Surrogate-model predictions

B migration by the interstitial mechanism in SiO2 [P3221] (α-quartz, charge 0) was studied in estimated HSE06, where its activation energy for migration equals 1.45 eV.
S_Te + V_Te complex [+2] in CdTe (zinc-blende) was studied in estimated r2SCAN, where its migration barrier equals 1.15 eV.
Within estimated r2SCAN, Sb migration by the interstitial mechanism in ZnS [F-43m] (zinc-blende, charge +3) is found to have a migration energy of 1.31 eV.
Ni_i(+2) in Ge (diamond-cubic) was studied in ML-estimated r2SCAN, where its long-range migration barrier equals 0.44 eV.
Interstitially diffusing Fe [+3] in rutile GeO2 was studied in surrogate HSE06, where its diffusion barrier equals 0.74 eV.
Within surrogate HSE06, the 0 state of diffusing C interstitials in orthorhombic Si2N2O is found to have a diffusion barrier of 1.95 eV.
The -2 state of vacancy-mediated C_O (V_O partner) in Sc2O3 [Ia-3] (bixbyite) was studied in surrogate r2SCAN, where its kinetic barrier to long-range diffusion equals 3.01 eV.
Co_int carrying total charge +1 in rutile TiO2 was studied in surrogate r2SCAN, where its kinetic barrier to long-range diffusion equals 0.89 eV.